Estimates from a network trained on simulations for known or invented materials:

When Sr migration by the vacancy mechanism in SrMn2O4 (P1) (charge: 2, path: the easiest) is calculated with ML-HSE06 on a learned potential's paths, the migration energy is 1.51 eV.

We ran ML-DFT (r2SCAN) on BaBAsS₆ (P312, trigonal) (300 K) and found that its lattice thermal conductivity κl in the absence of isotopic disorder is 1.11 W/m-K.

We ran ML-DFT (r2SCAN) on CdAl₄As₄S (Imm2, orthorhombic) and found that its estimated energy gap is 1.98 eV.

When Al3In5Ga2Te10 (Fm-3m) is calculated with ML-DFT (r2SCAN), the intrinsic resistivity at 300 K is 102 μΩ-cm.

We ran ML-hybrid DFT (HSE06) on a nitrogen dopant on a sulfur site (N_S) in AcVS₄ (I4₁/acd, tetragonal) (remark: further charges may be stable) and found that its (0/−1) CTL above the VBM is 0.60 eV.

When the arsenic vacancy (V_As) in Sr₄SbAsO (I4mm, tetragonal) is calculated with ML-r2SCAN+rVV10 with HSE06 band edges (remark: further charges may be stable), the (+1/0) CTL above the VBM is 1.72 eV.

We ran ML-hybrid DFT (HSE06) on a fluorine dopant on a tellurium site (F_Te) in RuSbTe (P2₁/c, monoclinic) (remark: further charges may be stable) and found that its (+1/0) CTL above the VBM is 0.27 eV.

We ran ML-r2SCAN+rVV10 with HSE06 band edges on Fd-3m LaNi2(111) on I4/mmm La2O2Te(103) (remark: this method failed a lab check) and found that its n-type SBH is 0.84 eV.

We ran ML-r2SCAN+rVV10 on a-LaO₀.₆N₀.₆ (remark: a learned potential made the glass) and found that its formation energy per atom (E_form) is -2.41 eV atom⁻¹.

When Cs₇Nd₇Al₂Hg₇Po₂₄ (Cmcm, orthorhombic) is calculated with ML-r2SCAN+rVV10, the bulk modulus B0 is 25.4 GPa.

We ran ML-hybrid DFT (HSE06) on orthorhombic perovskite SrNbO₃ and found that its estimated energy gap is 0.00 eV.

We ran ML-r2SCAN+rVV10 with HSE06 band edges on Ti(0001) on LiGaO2(010) (β-NaFeO2 structure) and found that its n-type SBH is 0.74 eV.